Estimates, from a fitted model

# ML-estimated formation enthalpy [eV/atom]; ML-estimated average volume per atom [Å³]
Ga₀.₉₃Bi₀.₀₇: -0.03, 19.8
selenium disulphide (SeS₂) (No. 225): 0.01, 26
TmAsSe: -1.53, 21
KBi: -0.44, 39
ZrCo₂Ge: -0.60, 13.7
Cr₆Fe₂GeSe₄S₉: -0.74, 18.4
dipotassium hexafluorostannate (K₂SnF₆): -2.98, 15.2
RbNb: 0.31, 41
Mn₃B: -0.26, 10.0
Yb₂Al: -0.31, 29
NiP0.2As0.8O5.5H4: -1.29, 9.0
K2MgBr4: -1.98, 32
LiV₂: 0.13, 14.9
BeCd₂B₆H₂₄: -0.04, 10.4
Zn₁₃As: -0.07, 15.7
H6S5O3: -0.46, 13.9
AlH₁₂O₆F₃: -1.56, 8.3
P21/c Rb4Li2N2: -0.08, 28
manganese(II) hydride (MnH₂): -0.12, 7.6
MgIrF₆: -2.44, 12.7
cesium dibromoiodate(I) (CsIBr₂): -1.17, 39
Sr₃Si₃Fe₂O₁₂: -2.97, 12.1
Tb₆H₄S₃O₈: -2.81, 13.6
CoTeCl4: -0.76, 26